Machine-learning estimates, not calculations

Im-3m Na(110) on P21/c Ca3WO6(10-1) was studied in ML-estimated r2SCAN+rVV10 (remark: this method failed a lab check: work of separation), where its work of interfacial separation equals 1.03 J/m^2.
Within ML-estimated r2SCAN+rVV10, P63/mmc GaS(0001) on Fd-3m Ge(111) is found to have a work of interfacial separation of 0.34 J/m^2.
Within ML-estimated r2SCAN+rVV10, hexagonal NbN (10-10) on cubic Ge (111) (remark: this method failed a lab check: work of separation) is found to have a work of interfacial separation of 1.44 J/m^2.
Within ML-estimated r2SCAN+rVV10, cubic SrO (100) on rock-salt NaH (100) is found to have a work of interfacial separation of 0.38 J/m^2.
Within ML-estimated r2SCAN+rVV10, I-42m V3S(110) on P63/mmc LiO(10-12) (remark: this method failed a lab check: work of separation) is found to have a work of interfacial separation of 6.27 J/m^2.
Within ML-estimated r2SCAN+rVV10, cubic HfC (100) on cubic ScAl3 (110) is found to have a work of interfacial separation of 1.94 J/m^2.
hexagonal V2AlC (10-10) on orthorhombic GaO2H (100) was studied in ML-estimated r2SCAN+rVV10 (remark: this method failed a lab check: work of separation), where its work of interfacial separation equals 1.03 J/m^2.
Within ML-estimated r2SCAN+rVV10, tetragonal TiGa3 (101) on orthorhombic Mo2C (010) is found to have a work of interfacial separation of 4.22 J/m^2.
hexagonal Nb5N6 (10-10) on cubic MgSe (100) was studied in ML-estimated r2SCAN+rVV10 (remark: this method failed a lab check: work of separation), where its work of interfacial separation equals 1.47 J/m^2.
Within ML-estimated r2SCAN+rVV10, Fm-3m Pb(111) on Im-3m Na(110) is found to have a work of interfacial separation of 0.8 J/m^2.
Within ML-estimated r2SCAN+rVV10, hexagonal NdGa2 (10-12) on orthorhombic LaAsTe (101) (remark: this method failed a lab check: work of separation) is found to have a work of interfacial separation of 1.28 J/m^2.
P4/mmm NbIr(100) on Fm-3m LaBi(100) was studied in ML-estimated r2SCAN+rVV10, where its work of interfacial separation equals 2.55 J/m^2.